| Crystal | Symmetry | Method | TD [K] |
|---|---|---|---|
| La6PtO12 | R-3 | ML-r2SCAN | 359 |
| PmHf2Te3 | Immm | ML-r2SCAN | 229 |
| Zn3SiAs4 | Pmn21 | ML-r2SCAN | 279 |
| K18Cd3Te8Se4 | Pm | ML-r2SCAN+rVV10 | 168 |